Read every value below as a machine-learned estimate of what the stated method would give, not as a calculation or measurement. Some random noise has been added.

What does ML-estimated r2SCAN give for the dopant segregation energy (best interface site relative to the semiconductor interior, negative if the interface is preferred) of Se substituting for Si at the boundary between Si(001) and a film of TiRu (remark: an idealized interface)? about -2.1 eV.
In the case of F at an interstitial site at the interface of Si(001) with an overlayer of Hf4CuSi4 (remark: an idealized interface), the solute segregation energy (energy with the dopant at its preferred interface site less that with it in the semiconductor) from ML-estimated r2SCAN is -1.3 eV.
System: one Ru atom in an interstitial position at the junction of Zr (hcp) and Si(111) (remark: an idealized interface); functional: ML-estimated r2SCAN; segregation energy (negative when the best interface site is more stable than a site inside the semiconductor): -3.0 eV.
The interface segregation energy (lowest-energy interface site minus semiconductor bulk site) obtained with ML-estimated r2SCAN for one H atom in an interstitial position at the boundary between Ge(001) and a film of Mg (remark: an idealized interface) is -1.1 eV.
The ML-estimated r2SCAN number for the interface segregation energy (lowest-energy interface site minus semiconductor bulk site) of Yb3Ge5 on Ge(001) with Si on the Ge sublattice at the interface (remark: an idealized interface) is 0.1 eV.
Question: For a substitutional C atom at the interface of YAu (relaxed from COD 1510318) on Si(110) (remark: an idealized interface), what is the dopant segregation energy (positive if the dopant prefers the semiconductor interior to every interface site) in ML-estimated r2SCAN? Answer: -1.4 eV.
When Zn at a site normally held by Si where Mg meets SiGe(001) (remark: an idealized interface) is treated with ML-estimated r2SCAN, the segregation energy (final minus initial energy as the dopant leaves the semiconductor interior for the best interface site) is -2.00 eV.
Modelling an interface between alpha-FeSi2 and SiGe(001) containing one Bi atom in place of a host Si atom (remark: an idealized interface) with ML-estimated r2SCAN, one finds that the interface segregation energy (referenced to the dopant inside the semiconductor, negative if the best interface site attracts it) is -0.6 eV.
The ML-estimated r2SCAN number for the interfacial segregation energy (energy at the preferred interface site, taking the semiconductor interior as zero) of one Mg atom in place of a host Ge atom at the interface of Re on Ge(001) (remark: an idealized interface) is -2.19 eV.
With the ML-estimated r2SCAN functional, the segregation energy (negative when the best interface site is more stable than a site inside the semiconductor) for one S atom in place of a host Si atom located at the Si(110)/EuSi2 (ThSi2 type) boundary (remark: an idealized interface) works out to -4.4 eV.
